Calculated results with some random noise added

Calculations on the C_N-O_i pair in β-Si3N4 [P63/m] with approximate HSE06 yield a binding energy (positive if they attract) (between neutral defects) of 1.46 eV.
With approximate HSE06, we obtain for a complex of a C_O substitution and scandium replacing a hafnium atom in Hf0.5Zr0.5O2 in hafnia's polar orthorhombic form, with Hf and Zr in alternate (001) planes a transition level above valence band (+1/-1) of 2.9 eV.
With approximate HSE06, we obtain for a N interstitial beside an Y_Al substitution in wurtzite AlN [P63mc] a E(+2/+1) − E_VBM of 0.22 eV.
Calculations on substitutional Te on the Si sublattice diffusing with a Si vacancy, q = +1 in SiC [P63mc] (4H, unpaired electrons: 1) with approximate HSE06 yield a migration energy (within the (0 0 1) plane) of 6.05 eV.